Machine-learning estimates, not calculations

We ran ML-predicted HSE06 on Y substituting for Hf complexed with an interstitial vanadium atom in monoclinic hafnium dioxide (P21/c) (remark: shallow levels aren't counted) and found that its (0/-1) acceptor level below the conduction band is 1.45 eV.